Estimates for ideal, clean interfaces

## Fm-3m DyH2(111) grown on Pnma SrCaGe(101)
estimated r2SCAN+rVV10 results
remark: this method failed a lab check: work of separation
separation work: 1 J m-2

## C2/m Ni3Sn4(100) grown on P63/mmc AuSn(10-11)
estimated r2SCAN+rVV10 results
separation work: 2.2 J m-2

## P6/mmm YCu5(0001) grown on R-3 Y6WO12(10-11)
estimated r2SCAN+rVV10 results
remark: this method failed a lab check: work of separation
separation work: 2.1 J m-2

## Fm-3m LaBi(100) grown on Fm-3m ThSe(100)
estimated r2SCAN+rVV10 results
separation work: 0.7 J m-2

## P63/mmc Cd(0001) grown on Fm-3m Li2Te(111)
estimated r2SCAN+rVV10 results
remark: this method failed a lab check: work of separation
separation work: 0.4 J m-2

## P6/mmm SrPd5(10-10) grown on I4/mmm Pt2Si(101)
estimated r2SCAN+rVV10 results
separation work: 3.1 J m-2

## P63mc GaN(10-10) grown on Pnma Li3PO4(100)
estimated r2SCAN+rVV10 results
separation work: 0.8 J m-2

## P4/mmm MnPd(001) grown on R-3 Pd20Te7(01-12)
estimated r2SCAN+rVV10 results
separation work: 3.3 J m-2

## Pm-3m NdCd(110) grown on P4/nmm LiOH(001)
estimated r2SCAN+rVV10 results
remark: this method failed a lab check: work of separation
separation work: 0.6 J m-2

## P4/mmm MnPd(110) grown on P63mc CdS(10-10)
estimated r2SCAN+rVV10 results
remark: this method failed a lab check: work of separation
separation work: 1.3 J m-2

## Pm-3m YbIn(110) grown on Im-3m Nb(110)
estimated r2SCAN+rVV10 results
separation work: 2.7 J m-2

## Pm-3m Po(100) on Pm-3m HfRu(100)
estimated r2SCAN+rVV10 results
separation work: 2.8 J m-2